Estimates, from a fitted model

Columns: ML-estimated enthalpy of formation ΔH_f [eV atom⁻¹]; ML-estimated modulus of rigidity [GPa]; ML-estimated thermal conductivity [W m⁻¹ K⁻¹]; ML-estimated thermal expansion coefficient [10⁻⁶/K]; ML-estimated average atomic volume [Å³]
CrFeO4 is -1.7 43.8 5.3 11 12.28
Sm6In2Re3S18 is -1.5 33.7 1.1 11 21.1
MgAsH3O5 is -1.7 28.5 2.8 14 10.24
PdGe2 is -0.34 35.1 25 15 16.96
CaIr3 is -0.31 79 16 9 16.92
Ho3Ta2FeO11 is -3.3 77 2.3 7.1 12.11
Pd2Ni is -0.04 59 90 14 13.58
Ca3Ce3MgCdTe11 is -1.4 18.4 0.72 13 32.6
Al1.65Fe0.35O3 (space group R-3c) is -3.1 124 10 6.8 9.11
MgZn3 is -0.10 33.1 57 24 16.18
EuZrRhS5 is -1.5 35.8 1.9 10 19.95
TiSn12 is -0.12 21.9 18 18 25.9
PrRhSe3 (space group Pnma) is -1.3 39.9 1.6 12 21.5
Cs2Se is -1.3 5.8 0.78 35 44.1
Cu2H is 0.09 37.9 52 20 9.19
InGa is -0.03 11.3 67 28 22.6
K2MnP2S6 (space group P21/c) is -0.9 10.7 1.3 21 24.8
Yb3Ge is -0.54 20.4 1.3 19 29.3
Ba3O4 is -2.6 27.3 1.3 16 19.54
Sc2Ba2O5 is -3.5 53 2.6 10 15.97
CoH2WO5 is -1.6 34.1 2.3 13 10.32
Cu3AsO4 (space group I-42m) is -0.9 26.3 3.1 10 12.15
Na2IrSe3 (space group C2/m) is -0.76 22.0 1.8 21 21.3
CuF is -1.2 14.3 2.3 10 13.38
Ta0.2Zr0.8FeGe is -0.62 88 3.7 10 15.28
SeO2(PO3)2 is -1.7 32.6 4.8 16 12.47
TaCo is -0.23 88 21 8 14.12
Tm4In3Pt is -0.8 34.1 14 13 24.2
NbSbAsF13 is -2.5 9.0 0.9 25 15.76
Zr0.9Sn0.1Br3.23 is -1.6 7.2 0.76 26 32.5
YbC3NO10 is -1.5 14.4 2.8 16 13.91
Ti6Si5 is -0.8 102 10 10 15.02